These calculated values have been blurred a little, so none is exact.

Property: transition level above valence band (0/-1); system: a vacancy of Si next to interstitial H in diamond cubic Si (Fd-3m); approximate HSE value: 0.68 eV.
With the approximate PBE0 functional, the transition level above valence band (+2/+1) for a defect pair of a Sc atom occupying a Hf lattice site and a Sr atom occupying a Hf lattice site in ferroelectric orthorhombic hafnium(IV) oxide (remark: the host may rearrange around Sc_Hf–Sr_Hf(+2); the host may rearrange around Sc_Hf–Sr_Hf(+1)) works out to about 0.74 eV.
Applied to a defect pair of a Hf atom occupying an Al lattice site and interstitial O in α-aluminum(III) oxide (remark: the host may rearrange around Hf_Al–O_i(-2); the host may rearrange around Hf_Al–O_i(-3); at or just beyond a band edge in HSE06), approximate HSE gives the transition level above valence band (-2/-3) as about 8.01 eV.
Next is a defect pair of an O atom occupying a N lattice site and a Zr atom occupying an Al lattice site in AlN (aluminium nitride), where approximate PBE0 puts the transition level above valence band (0/-1) at 4.5 eV.
This section concerns a defect pair of a C atom occupying an O lattice site and a N atom occupying an O lattice site in alpha-aluminum(III) oxide (#167), whose transition level above valence band (+2/+1) in approximate r²SCAN is 1.78 eV.
Using approximate r²SCAN, we find that the transition level above valence band (0/-1) for a defect pair of a Mn atom occupying a Ga lattice site and a P atom occupying a N lattice site in GaN (gallium mononitride) is about 2.20 eV.
Estimated transition level above valence band (+3/+2) for a defect pair of a Si atom occupying a Sc lattice site and a Si atom occupying a Sc lattice site in bixbyite scandium sesquioxide (approximate HSE): about 0.8 eV.
The predicted transition level above valence band (-1/-3) for a defect pair of an In atom occupying a Hf lattice site and a Sr atom occupying a Hf lattice site in baddeleyite-type hafnium(IV) oxide (remark: the host may rearrange around In_Hf–Sr_Hf(-1)), using approximate r²SCAN, is 0.96 eV.
Based on approximate PBE0, the transition level above valence band (-1/-2) for a Mg atom occupying a Sn lattice site in rutile tin(IV) oxide is estimated at 1.76 eV.
The entry for a defect pair of a substitutional S dopant and a substitutional Si dopant in Ge (germanium) records the approximate HSE transition level above valence band (+2/+1) as about -0.06 eV.
